Estimates, from a fitted model

# ML-estimated bulk modulus [GPa]; ML-estimated Debye temperature [K]; ML-estimated fusion temperature [K]
Y0.25Hf1.75Ni2Sn 141, 312, 1800
Ba2CuSeO6 75, 318, 1400
Be2Pt 202, 404, 1800
Fe(BrO3)3 33.0, 266, 580
CeAlNi4 141, 371, 1500
RuS1.8525O0.0975 190, 533, 1800
Ca0.37Tb0.63MnO3 170, 514, 2000
K3PSe3O 17.5, 178, 830